ZnTeO$_{4}$ in I4$_{1}$md, No. 109 by ML-HSE06, on the structure from r²SCAN+U, of the electrons alone, at long wavelengths -> refractive index 2.02
BaLiScBe9Ag2S13 in P-1 by ML-DFT (r2SCAN) -> predicted band gap volume deformation potential 1.92 eV
GeRe$_{2}$O$_{6}$ in P$\bar{1}$, No. 2, temp. 300 K by ML-DFT (r2SCAN) -> frequency at 50% cumulative lattice thermal conductivity 86.0 cm-1
SmIrP in I4$_{1}$md, No. 109 by ML-DFT (r2SCAN) -> resistivity–mean free path product along the worst axis 21.1 ×10⁻¹⁶ Ω m²
ErIn3Fe4O12 in Im-3 by ML-r²SCAN+U shifted to the HSE06 gap -> refractive index at a wavelength of 589 nm 2.31
ordered Ca$_{4}$Sn$_{0.5}$Ge$_{2.5}$ in I$\bar{4}$, No. 82 by ML-DFT (r2SCAN) -> atomisation energy per atom 3.51 eV/atom
YGa$_{3}$B$_{4}$ in P6$_{3}$/m, No. 176 by ML-DFT (r2SCAN) -> imaginary part of the dielectric constant due to interband transitions at 1.5 eV 32.3
Ca$_{2}$PdGaO$_{6}$ in P2$_{1}$/c, No. 14 by ML-DFT (r2SCAN) -> ρ 5.28 g/cm³
Y2Co3B8Pd3 in P-42m by ML-DFT (r2SCAN) -> imaginary part of the dielectric constant due to interband transitions at 0.5 eV 48
CsIrO$_{2}$ in C2/c, No. 15 by ML-DFT (r2SCAN) -> electron Fröhlich parameter α$_{e}$ 5.7
CaLaCu$_{2}$ in Pmn2$_{1}$, No. 31 by ML-DFT (r2SCAN) -> Poisson's ratio ν 0.341
Tm$_{2}$La in Pnma, No. 62 by ML-DFT (r2SCAN) -> smallest principal value of unscreened ħω_p 2.28 eV
Li$_{2}$Rh$_{3}$As in R$\bar{3}$m, No. 166 by ML-DFT (r2SCAN) -> absorption cross section per unit volume of a small sphere in water from 700 to 1350 nm 4.19 μm²/μm³
K$_{3}$LiMgAlSbAs$_{2}$ in Ibam, No. 72 by ML-r²SCAN+rVV10 shifted to the HSE06 gap -> absorption coefficient at 589 nm from direct transitions 0.8 per μm
WCo$_{3}$ in P6$_{3}$/mmc, No. 194 by ML-DFT (r2SCAN) -> wavelength at the reflectance minimum 547 nm
Ba3AlO3NHF in Cmce by ML-r²SCAN+rVV10 shifted to the HSE06 gap -> theoretical maximum power conversion efficiency of a 0.5 μm thick solar cell from direct absorption 0.0 %